Estimated by a model fitted to DFT

Within surrogate r²SCAN+rVV10, Fm-3m ScSb(100) on I4/mmm La2BiO2(101) is found to have a work of separation of 0.86 J/m².
a film of fcc Rh(100) on orthorhombic Sr2Si(001) was studied in surrogate r²SCAN+rVV10 (remark: this method failed a lab check: work of separation), where its work of separation equals 3.02 J/m².
I-42m Cu2CdSiTe4(001) on P63cm GdInO3(10-10) was studied in surrogate r²SCAN+rVV10, where its work of separation equals 0.71 J/m².
a film of orthorhombic PtO2(010) on trigonal La2O2S(01-11) was studied in surrogate r²SCAN+rVV10, where its work of separation equals 0.93 J/m².
Within surrogate r²SCAN+rVV10, a film of orthorhombic CrB(021) on hexagonal NbN(10-10) is found to have a work of separation of 4.51 J/m².
a film of cubic YB12(111) on cubic TbHg(111) was studied in surrogate r²SCAN+rVV10, where its work of separation equals 3.89 J/m².
Within surrogate r²SCAN+rVV10, a film of hexagonal Zn(0001) on orthorhombic Sr2Ta2O7(010) (remark: this method failed a lab check: work of separation) is found to have a work of separation of 0.52 J/m².
Within surrogate r²SCAN+rVV10, Cmcm ZrSi(010) on I41/amd Sn(100) is found to have a work of separation of 1.45 J/m².
Within surrogate r²SCAN+rVV10, a film of orthorhombic Mo2C(111) on hexagonal Co(0001) is found to have a work of separation of 3.79 J/m².
Within surrogate r²SCAN+rVV10, a film of cubic ErSb(100) on tetragonal FePt(001) is found to have a work of separation of 2.67 J/m².
a film of hexagonal Ti(10-10) on γ-Bi2MoO6(120) was studied in surrogate r²SCAN+rVV10 (remark: this method failed a lab check: work of separation), where its work of separation equals 4.14 J/m².
a film of defect chalcopyrite ZnAl2Se4(100) on trigonal Cs2PtC2(10-10) was studied in surrogate r²SCAN+rVV10, where its work of separation equals 0.31 J/m².
Pnma MoGe2(100) on Fm-3m Pd(111) was studied in surrogate r²SCAN+rVV10, where its work of separation equals 3.72 J/m².
Within surrogate r²SCAN+rVV10, a film of tetragonal Mn2Au(001) on cubic CsBr(100) (remark: this method failed a lab check: work of separation) is found to have a work of separation of 0.37 J/m².
a film of L12 ScRh3(100) on orthorhombic Cu3Sn(001) was studied in surrogate r²SCAN+rVV10, where its work of separation equals 3.65 J/m².
Within surrogate r²SCAN+rVV10, a film of tetragonal Ta2Si(101) on hexagonal Sr(10-11) is found to have a work of separation of 1.85 J/m².
a film of rhombohedral KPrS2(0001) on monoclinic Bi2Se3O10(100) was studied in surrogate r²SCAN+rVV10, where its work of separation equals 0.65 J/m².
Within surrogate r²SCAN+rVV10, a film of fcc Pt(111) on monoclinic Y2SiO5(11-1) (remark: this method failed a lab check: work of separation) is found to have a work of separation of 1.25 J/m².
a film of bcc V(110) on tetragonal Th2N2Te(102) was studied in surrogate r²SCAN+rVV10 (remark: this method failed a lab check: work of separation), where its work of separation equals 1.95 J/m².
Within surrogate r²SCAN+rVV10, a film of tetragonal Sn(110) on trigonal CaMg2Sb2(0001) (remark: this method failed a lab check: work of separation) is found to have a work of separation of 0.7 J/m².
a film of hexagonal SrPd5(10-10) on hexagonal ZrNi3(10-10) was studied in surrogate r²SCAN+rVV10, where its work of separation equals 4.17 J/m².
a film of cubic YIr2(100) on cubic YZn(100) was studied in surrogate r²SCAN+rVV10, where its work of separation equals 3.84 J/m².
Ce(111) on NaTaO3(001) (orthorhombic perovskite structure) was studied in surrogate r²SCAN+rVV10 (remark: this method failed a lab check: a work of adhesion's change between two substrates), where its work of separation equals 1.82 J/m².
Within surrogate r²SCAN+rVV10, I4/mcm Fe2B(101) on Pnma Ir2Si(001) is found to have a work of separation of 4.12 J/m².